At the ML-r2SCAN level, the (100) surface of YMn5Al7 (Imm2) shows a vacuum work function of 4.25 eV.

According to ML-r2SCAN on a learned potential's paths, vacancy-mediated O self-diffusion in Sr2SnO4 (strontium orthostannate) (No. 139) (ion charge: -2, path: the easiest) has a migration barrier of 0.47 eV.

At the ML-r2SCAN level, the crystalline W3YN4/ZrO2 interface (remark: a learned potential made the glass) shows an unrelaxed W_sep of 2.28 J m-2.

At the ML-HSE06 level, tetragonal Pr2NiO4(0 0 1) surface (No. 139) (from the bulk band edges) (remark: 4f levels left out) shows a valence band maximum below the vacuum level of 4.64 eV.

At the ML-DD-r2SCANH with spin-orbit coupling level, Ge2SeO (No. 11) shows a predicted electronic band gap of 1.82 eV.

At the ML-r2SCAN+rVV10 level, hexagonal MoN(11-20) on a hexagonal Be(0001) substrate (remark: this method failed a lab check) shows an ideal work of separation (W_sep) of 3.27 J m-2.

At the ML-r2SCAN with HSE06 band edges level, C(O) in Al4C2SeO (No. 82) (remark: further charges may be stable) shows a (-/0) defect level above the top of the valence band of 0.79 eV.

According to ML-HSE06, interstitial Li in KNaGa2H8 (R-3m) (remark: further charges may be stable) has a (0/+) defect level above the top of the valence band of 5.09 eV.

At the ML-r2SCAN+rVV10 with HSE06 band edges level, a cubic NaBr(110)/zinc-blende InN(110) stack shows a valence-band offset (film minus the substrate) of -1.90 eV.

According to ML-r2SCAN with HSE06 band edges, a La2Ni3 contact to ZnTe(110) (remark: this method failed a lab check) has an n-type Schottky barrier of 0.67 eV.

At the ML-r2SCAN with HSE06 band edges level, C(P) in γ-manganese tetraphosphide (in the growth that favours it most) (remark: further charges may be stable) shows an energy of defect formation with the Fermi level at the gap centre of 1.96 eV.

At the ML-r2SCAN+U level, BiMoO4Br (No. 7) shows an electron effective mass of 1.78 mₑ.

At the ML-r2SCAN level, Y6MgO4(PO4)4 (No. 118) shows a hole effective mass m_p* of 11.5 mₑ.

At the ML-r2SCAN+rVV10 level, NaCl-type ThGe(100) on a cubic BeS(110) substrate (remark: this method failed a lab check) shows an ideal work of separation (W_sep) of 0.57 J m-2.

At the ML-HSE06 + spin-orbit coupling level, the Ga0.875In0.125As–GaP0.5625As0.4375 heterointerface on Al0.375Ga0.625P(001) (remark: this method failed a lab check) shows a valence-band offset (first layer minus the second layer) of 0.44 eV.

According to an ML model of the study of adsorption in HSE06+D4 (starting from r2SCAN's structures), U2Co3Al(11-20) surface (No. 166) has a ΔE_ads(H2O) at the HSE06-D4 level of -0.83 eV.

At the ML-r2SCAN+rVV10 level, Sr(111) on LaInO3(100) (orthorhombic perovskite structure) (remark: this method failed a lab check) shows a separation work of 1.92 J m-2.

According to ML-r2SCAN+rVV10 with HSE06 band edges, O(As) in RbGe3As3 (No. 62) (in the growth that favours it most) (remark: further charges may be stable) has an energy of defect formation with the Fermi level at the gap centre of 1.83 eV.

At the ML-r2SCAN level, a ZrRuSi contact to AlN(000-1) shows an interfacial energy σ of 2.05 J m-2.

At the ML-r2SCAN+U and HSE06 level, NiInF5 (No. 198) shows an ε_∞ of 2.21.

According to ML-r2SCAN+rVV10 with HSE06 band edges, BiOCl monolayer in contact with Sb(01-12) (remark: this method failed a lab check) has an n-type Schottky barrier of -0.17 eV.

According to an ML model of the study of a defect (r2SCAN, against HSE06's band edges), Ir(Sc) in Tl3Sc2US6 (No. 12) (remark: further charges may be stable) has a defect formation energy at mid-gap under the most favorable growth conditions of 1.41 eV.

At the ML-r2SCAN level, cobalt containing dissolved zinc at 600 kelvin shows a GB segregation free energy of -0.15 eV.

According to ML-r2SCAN+rVV10, KHgCl2F (No. 11) has an electron effective mass of 0.61 mₑ.

At the ML-r2SCAN+rVV10 level, Sr3Si2As4(0 1 0) surface (No. 15) (from the bulk band edges) shows a valence band maximum below the vacuum level of 3.89 eV.

At the ML-PBE0 level, Bi2TiTeO8 (P-1) shows a predicted electronic band gap of 4.43 eV.

At the ML model of a learned potential level, a-MgO–Al2O3–SiO2 (64.5 mol% MgO, 31.6 mol% Al2O3, 3.9 mol% SiO2) shows a ρ_mass of 2.88 g/cm^3.

According to ML-r2SCAN, Nd2Si2O5Se2 (No. 139) (remark: 4f levels left out) has a predicted electronic band gap of 2.68 eV.

According to ML-r2SCAN+D3, amorphous Ge44Se9Te47 (remark: a learned potential made the glass) has an energy of formation per atom of 0.02 eV/atom.

At the ML-r2SCAN+rVV10 level, NpGaSe2 (P21/m) shows an electron effective mass of 0.74 mₑ.

At the ML model of a dielectric-dependent hybrid + spin-orbit coupling level, the Ba0.5Sr0.5Zr0.5Hf0.5O3–SrSnO3 heterointerface on Ba0.5Pb0.5TiO3(001) (remark: this method failed a lab check) shows a conduction-band offset (second layer minus the first layer) of -1.56 eV.

At the ML-HSE06 + spin-orbit coupling level, the GaSb0.75As0.25–In0.3125Al0.625Ga0.0625As0.5Sb0.5 heterointerface on InP(110) (remark: this method failed a lab check) shows a valence-band offset (first layer minus the second layer) of 0.42 eV.